Estimated by a model fitted to DFT

Calculations on the Li_Si substitutional defect as a nearest neighbour of N at an interstitial site in α-quartz SiO2 (P3221) with estimated HSE06 (remark: shallow levels aren't counted) yield a +1/0 ionization level above the VBM of 1.99 eV.